# Approximate values from a learned model for known or invented materials (not first-principles results)

According to ML-r²SCAN, the Al_Ge–Ge_Al double antisite in tetragonal Co2GeAl [P4mm, No. 99] (charge: 0) has an E_f (close antisite pair) of 0.00 eV.
At the ML-r²SCAN level, hexagonal MgIn2 (10-10) [P63/mmc, No. 194] shows a surface formation energy of 0.52 J/m².
According to ML-r2SCAN+rVV10, R-3m NaHoS2(0001) on P63/mmc Pt2Si3(10-10) (remark: this method failed a lab check) has a work of interfacial separation of 0.46 J/m².
According to ML-r²SCAN, the YRh/GaP(001) contact has an interfacial energy σ of -0.37 J/m².
At the ML-r²SCAN level, triclinic Y3CuGa2Al2Pt8N16 [P1, No. 1] shows an E_form of -0.52 eV atom⁻¹.
According to ML-r²SCAN, amorphous SiO2/HfO2 with a mixed-oxide dipole layer (50% Eu, 50% Y) (remark: a learned potential made the glass; this method failed a lab check; the HfO2 is largely crystalline) has a change in threshold voltage of -0.417 V.
At the ML-r2SCAN+rVV10 with HSE06 band edges level, the Ti3C2Cl2/1L-phosphorene junction (remark: this method failed a lab check) shows a Schottky barrier height for electrons of 0.72 eV.
At the ML-r²SCAN level, orthorhombic Na2S2 [Pnma, No. 62] (absolute temperature 300 K) shows an isotopically pure lattice thermal conductivity of 1.63 W/mK.
At the ML-r2SCAN+rVV10 with HSE06 band edges level, a film of hexagonal Zr3Al3C5(0001) on cubic BaS(100) (remark: this method failed a lab check) shows a Schottky barrier height for electrons of 0.20 eV.
At the ML-r²SCAN level, ZrRu on α-Ga2O3(0001) shows an interfacial energy σ of -1.02 J/m².
According to ML-r2SCAN with HSE06's shift, amorphous Al35Hf27Ti22Nb16 oxide (remark: a learned potential made the glass; this method failed a lab check) has a predicted E_Tauc of 4.28 eV.
At the ML-r2SCAN+rVV10 with HSE06 band edges level, monolayer InSe on TiC(100) (remark: this method failed a lab check) shows a Schottky barrier height for electrons of 0.49 eV.
At the ML-r²SCAN level, AlY on amorphous ZrO2 (remark: a learned potential made the glass; this method failed a lab check) shows a WF_eff of 3.59 eV.
At the ML-r2SCAN with HSE06 band edges level, the PdSn3/AlGaAs2(001) contact (remark: this method failed a lab check) shows a Schottky barrier height for electrons of 0.98 eV.
At the ML-r2SCAN+rVV10 level, monoclinic Cs2Be3SnP4 [Cm, No. 8] shows a G of 32.2 GPa.
At the ML-r²SCAN level, hexagonal Na2TaNbTe4 (10-11) [P-6m2, No. 187] shows an E_vac − E_VBM of 3.89 eV.
According to ML-r2SCAN+rVV10 with HSE06 band edges, a nitrogen-on-selenium substitution (N_Se) in cubic Cu3VSe4 [P-43m, No. 215] (remark: further charges may be stable) has a (-/0) charge transition level above the VBM of 0.40 eV.
At the ML-r2SCAN+rVV10 level, SrBi2Te2O2 [Cccm] shows a bulk modulus B0 of 48.9 GPa.
At the ML-r²SCAN level, a neutral vacancy on the yttrium sublattice (V_Y) in cubic RuY [Pm-3m, No. 221] (Y-rich regime) shows a formation enthalpy of 4.18 eV.
According to ML-r²SCAN, a-Hf–Y–O–N (23.9 at.% Hf, 16.6 at.% Y, 32.7 at.% O and 26.7 at.% N) (remark: a learned potential made the glass) has a static relative permittivity of 22.4.
According to ML-r²SCAN, monoclinic Cs2Ni(CN)4 [C2/m, No. 12] has an E_form of -0.17 eV atom⁻¹.
According to ML-r2SCAN+rVV10, a neutral vacancy on the sulfur sublattice (V_S) in monoclinic In3AsS6 [C2/c, No. 15] (S-rich regime) has a formation enthalpy of 1.51 eV.
At the ML-HSE06 with spin-orbit coupling where it matters, over all directions level, Sr4Nb2WO12 [R-3m] shows an electron effective mass of 1.13 mₑ.
At the ML-r²SCAN level, orthorhombic Zr7Nb3Ge12 [Cmcm, No. 63] shows an electron-phonon resistivity at 300 K of 56 μΩ-cm.